ML-r²SCAN gives Y3V3In2Cu2NiPd8 (#38) a longitudinal sound speed of 4.63 km/s. ML-r2SCAN+rVV10 gives Ba6CuGe2 (#189) a longitudinal sound speed of 2.58 km/s. ML-r²SCAN predicts that ScMn6B3Mo3Pd2 (#194) has a longitudinal sound speed of 5.96 km/s. ML-r2SCAN+rVV10 gives Pb16H14IN3O2 (#1) a longitudinal sound speed of 2.07 km/s. ML-r²SCAN predicts that Li2FeSiS4 (#31) has a longitudinal sound speed of 5.55 km/s. ML-r²SCAN predicts that Ti3RuC4 (P6/m) has a longitudinal sound speed of 9.06 km/s. ML-r²SCAN predicts that HfZrZn4 (#47) has a longitudinal sound speed of 5.00 km/s. ML-r²SCAN gives WCu6Al (#123) a longitudinal sound speed of 5.10 km/s. ML-r²SCAN predicts that YAg3Au (#8) has a longitudinal sound speed of 3.65 km/s. ML-r²SCAN predicts that Ta2Os3 (#139) has a longitudinal sound speed of 4.98 km/s. ML-r2SCAN+rVV10 predicts that Ge15H17AgN2O2Te (#2) has a longitudinal sound speed of 2.77 km/s. ML-r²SCAN gives Ca4Rh3Cu (#123) a longitudinal sound speed of 4.33 km/s.